1. NiAl(110) contact to MoS2 monolayer: ML-r²SCAN+rVV10 unrelaxed separation energy per unit area 0.82 J m-2
2. monoclinic MgV3O9 (space group No. 15): ML-DFT (r2SCAN) predicted VBM–CBM gap 0.12 eV
3. amorphous SiAlOxNy (Si:Al = 73:27, O:N = 24:76): ML-DFT (r2SCAN) (remark: a learned potential made the glass) ε(0) 8.5
4. SrSnO3/LaScO3 on Sr0.5Pb0.5SnO3(001): an ML model of a dielectric-dependent hybrid with spin–orbit coupling (remark: this method failed a lab check) VBM of SrSnO3 relative to LaScO3 -0.63 eV
5. C2/c NdNbO4(110) on Pnma GeSe(100), fit 2: ML-r²SCAN+rVV10 with HSE06 band edges (remark: 4f levels left out) VBM of NdNbO4 relative to GeSe -2.16 eV
6. orthorhombic SnS(100) on a cubic ZnS(110) substrate: ML-r²SCAN+rVV10 (remark: this method failed a lab check) work of interfacial separation 0.31 J m-2
7. LaCu2 on ZnO(0001): ML-DFT (r2SCAN) interfacial energy γ -3.82 J m-2
8. amorphous Ti0.57Ta0.43O2.215: ML-r²SCAN with HSE06's shift (remark: a learned potential made the glass; this method failed a lab check) predicted optical band gap (Tauc) 4.19 eV
9. Rh, tin dissolved at low concentration: ML-DFT (r2SCAN) solution enthalpy referenced to the pure solute element -0.70 eV
10. trigonal Cs3Bi2Br9 (space group No. 164), point defect O_Br, in the growth that favours it most: ML-r²SCAN+rVV10 with HSE06 band edges (remark: further charges may be stable) E_form (EF at midgap) 1.42 eV
11. CoGa3 on Si(001), with segregated Bi: ML-DFT (r2SCAN) interfacial energy γ 0.97 J m-2
12. MgSiAsP (space group Cc), V on P's site, in the growth that favours it most: ML-r²SCAN with HSE06 band edges (remark: further charges may be stable) E_form (EF at midgap) 2.66 eV